Neural-network predictions for possibly hypothetical materials (not simulated directly):

When a tetragonal YVO$_{4}$(100)/cubic GaAs(111)A stack, fit 3 is calculated with ML-r²SCAN+rVV10 with HSE06 band edges, the conduction band step from GaAs to YVO$_{4}$ is -0.9 eV. We ran ML-r²SCAN+rVV10 with HSE06 band edges on a tetragonal ZnSnAs$_{2}$(100)/cubic BaSnO$_{3}$(100) stack and found that its conduction band step from BaSnO$_{3}$ to ZnSnAs$_{2}$ is 0.5 eV.